Surrogate-model predictions

Formula  System  Method  Binding energy of the complex formed via Bi_Si(+1) + Co_C(+1) → Bi_Si–Co_C(+2) [eV]
4H-SiC  bismuth replacing a silicon atom next to cobalt substituting for carbon  surrogate HSE06  0.33